Approximate values: calculated results with some random noise added.

Based on approximate HSE06, the (0/-) level's depth below the conduction band minimum for the Ge_C–N_C complex in C (No. 227) is estimated at about 1.16 eV.
[approximate r2SCAN+rVV10 with HSE06 band edges] The conduction band offset of WSi2N4 with respect to PtS2 for WSi2N4 on PtS2 is about 1.5 eV.
We report the approximate r2SCAN impurity segregation energy (interface minus bulk Si0.5Ge0.5) for substitutional Ga on Ge or Si sites at the Si0.5Ge0.5/Si(110) interface (0.6×10¹⁴ atoms/cm²) (remark: the alloy is an ordered stand-in) as about -0.01 eV.
For a system consisting of orthorhombic Sr3P4(100) covered by monoclinic In2Si2O7(110), the approximate r2SCAN+rVV10 with HSE06 band edges conduction band offset of In2Si2O7 with respect to Sr3P4 is about 0.1 eV.
We report the approximate HSE06 (-/2-) level's depth below the conduction band minimum for Ge on Al's site next to a vacancy of Al in wurtzite AlN (P63mc) as 3.12 eV.
Result for Sn migration by the vacancy mechanism in Ti (P63/mmc, hcp, on Ti's site, paired with a vacancy of Ti), approximate r2SCAN level, E_mig within the (0 0 1) plane: about 0.9 eV.
The entry for Ba on Hf's site next to a vacancy of O in monoclinic HfO2 (P21/c) (remark: the host may rearrange around Ba_Hf–v_O(+2); a lower state of Ba_Hf–v_O(+2) may be missing) records the approximate HSE06 (2+/0) level's depth below the conduction band minimum as about 4.32 eV.
Here the binding energy of the complex (neutral defects, positive means attraction) for the C_O–Ta_Hf complex in HfO2 (No. 29) is given by approximate HSE06 as about 2.24 eV.
For the conduction band offset of In0.5Al0.5P with respect to In0.5Ga0.5P of the interface of In0.5Al0.5P grown on (001) In0.5Ga0.5P, approximate r2SCAN yields about 0.32 eV.
